Machine-learning estimates, not calculations

Pnma NaMgF3(010)/P63mc MgTe(11-20) interface by ML-r2SCAN+rVV10 => separation work 0.73 J/m^2
CuPd(110) on VSi2(0001) (C40 structure) by ML-r2SCAN+rVV10 (remark: this method has passed no lab check, and failed one on pairs that react) => ideal work of separation (W_sep) 3.86 J/m^2
P-4m2 AlGaAs2(100) [zincblende (110)] on I41/a SrZnF4(001) by ML-r2SCAN+rVV10 => separation work 1.21 J/m^2
Im-3m W(110)/I41/amd HfSiO4(110) interface by ML-r2SCAN+rVV10 (remark: this method failed a lab check: work of separation) => separation work 1.72 J/m^2
Pmn21 TaIrTe4(001)/P21/c As2S3(010) interface by ML-r2SCAN+rVV10 (remark: this method failed a lab check: work of separation) => separation work 0.25 J/m^2
P-3m1 HfTe2(0001)/Fm-3m Rb2PtCl6(111) interface by ML-r2SCAN+rVV10 (remark: this method failed a lab check: work of separation) => separation work 0.24 J/m^2
P63/mmc Tl(10-10)/Pnma PdGe(011) interface by ML-r2SCAN+rVV10 => separation work 1.44 J/m^2
R-3m CaCN2(01-12) on I-42m Ag2ZnSnS4(001) by ML-r2SCAN+rVV10 => separation work 0.55 J/m^2
Pm-3n Mo3Ga(110) on I4/mcm Pt3Ge(112) by ML-r2SCAN+rVV10 => separation work 4.8 J/m^2
Fm-3m Co2MnSi(110) on Fm-3m Li2S(110) by ML-r2SCAN+rVV10 (remark: this method failed a lab check: work of separation) => separation work 1.26 J/m^2
Cmmm Ta5B6(111)/Fm-3m ErAs(100) interface by ML-r2SCAN+rVV10 => separation work 2.28 J/m^2
Fm-3m Al(110)/Im-3m Mo(111) interface by ML-r2SCAN+rVV10 => separation work 4.55 J/m^2
Fm-3m BaTe(100)/P213 FeSi(100) interface by ML-r2SCAN+rVV10 => separation work 1.04 J/m^2
P63/mmc Tc(0001)/R-3m KHoS2(0001) interface by ML-r2SCAN+rVV10 (remark: this method failed a lab check: work of separation) => separation work 0.4 J/m^2
Fm-3m Cu(111) on I4/mcm Co2B(101) by ML-r2SCAN+rVV10 => separation work 3.51 J/m^2
Fm-3m Yb(111) on Pnma Ca3AsN(100) by ML-r2SCAN+rVV10 (remark: this method failed a lab check: work of separation) => separation work 0.95 J/m^2
Cmcm CrB(111) on P4/mmm PdHg(101) by ML-r2SCAN+rVV10 => separation work 2.47 J/m^2
P63/mmc Ti2AlC(0001)/R-3m Sb2Te2Se(0001) interface by ML-r2SCAN+rVV10 (remark: this method failed a lab check: work of separation) => separation work 2.51 J/m^2
P4/mmm FePt(001)/Fm-3m SrF2(111) interface by ML-r2SCAN+rVV10 (remark: this method failed a lab check: work of separation) => separation work 0.61 J/m^2
Pm-3m SrMg(100)/R32 Ni3Se2(10-11) interface by ML-r2SCAN+rVV10 => separation work 2.07 J/m^2
Fm-3m ScB12(111)/Fm-3m Al(111) interface by ML-r2SCAN+rVV10 => separation work 3.49 J/m^2
F-43m YNiSb(110) on F-43m TbNiSb(110) by ML-r2SCAN+rVV10 => separation work 2.84 J/m^2
P42/mnm TaO2(100)/Imma Zn2SnO4(100) [spinel (110)] interface by ML-r2SCAN+rVV10 (remark: this method failed a lab check: work of separation) => separation work 1.77 J/m^2
Pnma PdSi(011) on I4/mmm TaNi2(112) by ML-r2SCAN+rVV10 => separation work 4.05 J/m^2